At the ML-HSE06 with spin–orbit coupling level, the junction between ZnSe0.3125Te0.6875 and Cd0.625Mg0.375Se0.9375Te0.0625, (110) orientation, at the in-plane lattice constant of GaSb (remark: this method failed a lab check) shows an electron barrier from the first layer into the second of -0.46 eV.
At the ML-HSE06 with spin–orbit coupling level, the junction between Zn0.6875Cd0.3125Se and Hg0.1875Zn0.5625Mg0.25Se, (001) orientation, at the in-plane lattice constant of Zn0.875Cd0.125Se (remark: this method failed a lab check) shows an electron barrier from the first layer into the second of -0.10 eV.
At the ML-HSE06 with spin–orbit coupling level, In0.125Ga0.875As/In0.4375Al0.5Ga0.0625As on AlAs(001) (remark: this method failed a lab check) shows an electron barrier from the first layer into the second of 0.27 eV.
According to ML-HSE06 with spin–orbit coupling, the junction between In0.5625Al0.4375As0.875P0.125 and GaAs0.8125P0.1875, (001) orientation, at the in-plane lattice constant of InP (remark: this method failed a lab check) has an electron barrier from the first layer into the second of -0.17 eV.
According to ML-HSE06 with spin–orbit coupling, the junction between In0.0625Al0.9375As and AlAs0.875Sb0.125, (001) orientation, at the in-plane lattice constant of Al0.5625Ga0.4375As (remark: this method failed a lab check) has an electron barrier from the first layer into the second of -0.07 eV.
According to ML-HSE06 with spin–orbit coupling, Ge/Si0.5Ge0.5 on Al0.3125Ga0.6875As(001) (remark: this method failed a lab check) has an electron barrier from the first layer into the second of -0.27 eV.
According to ML-HSE06 with spin–orbit coupling, In0.1875Ga0.8125As0.75P0.25/In0.0625Al0.1875Ga0.75As on GaAs(001) (remark: this method failed a lab check) has an electron barrier from the first layer into the second of 0.12 eV.
According to ML-HSE06 with spin–orbit coupling, the junction between In0.625Ga0.375As0.6875P0.3125 and Al0.5625Ga0.4375As, (001) orientation, at the in-plane lattice constant of InAs (remark: this method failed a lab check) has an electron barrier from the first layer into the second of 0.59 eV.
According to ML-HSE06 with spin–orbit coupling, the junction between Si and GaAs, (001) orientation, at the in-plane lattice constant of Ge (remark: this method failed a lab check) has an electron barrier from the first layer into the second of 0.69 eV.
According to ML-HSE06 with spin–orbit coupling, Al0.6875Ga0.3125N/In0.1875Al0.125Ga0.6875N on GaN(0001) (remark: this method failed a lab check) has an electron barrier from the first layer into the second of -1.20 eV.
According to ML-HSE06 with spin–orbit coupling, the junction between Hg0.125Mg0.875Se and In0.75Ga0.25P0.625Sb0.375, (001) orientation, at the in-plane lattice constant of Hg0.125Mg0.875Se (remark: this method failed a lab check) has an electron barrier from the first layer into the second of -0.32 eV.
According to ML-HSE06 with spin–orbit coupling, the junction between Si0.4375Ge0.5625 and Si0.875Ge0.0625Sn0.0625, (001) orientation, at the in-plane lattice constant of Si (remark: this method failed a lab check) has an electron barrier from the first layer into the second of -0.21 eV.
According to ML-HSE06 with spin–orbit coupling, the junction between In0.6875Ga0.3125As0.875Sb0.125 and In0.1875Al0.75Ga0.0625As0.9375Sb0.0625, (001) orientation, at the in-plane lattice constant of GaAs0.1875Sb0.8125 (remark: this method failed a lab check) has an electron barrier from the first layer into the second of 0.89 eV.
At the ML-HSE06 with spin–orbit coupling level, the junction between GaAs and Al0.75Ga0.25As, (001) orientation, at the in-plane lattice constant of InP (remark: this method failed a lab check) shows an electron barrier from the first layer into the second of 0.45 eV.
At the ML-HSE06 with spin–orbit coupling level, the junction between Si0.09375Ge0.90625 and GaAs0.0625Sb0.9375, (001) orientation, at the in-plane lattice constant of InP (remark: this method failed a lab check) shows an electron barrier from the first layer into the second of 0.58 eV.
At the ML-HSE06 with spin–orbit coupling level, the junction between Hg0.3125Cd0.6875Te and Zn0.375Mg0.625Te, (110) orientation, at the in-plane lattice constant of CdTe (remark: this method failed a lab check) shows an electron barrier from the first layer into the second of 0.99 eV.